compound & theory & remark & interlayer separation energy [J m-2] \\
\hline
AgC$_2$OH$_2$Br in bilayer form & ML-r2SCAN+rVV10 & this method failed a lab check & 0.298 \\
V$_2$SiSe$_4$ in bilayer form & ML-r2SCAN+rVV10 & this method failed a lab check & 0.308 \\
InTeCl in bilayer form & ML-r2SCAN+rVV10 & this method failed a lab check & 0.211 \\
TaPtSe$_5$ in bilayer form & ML-r2SCAN+rVV10 & this method failed a lab check & 0.352 \\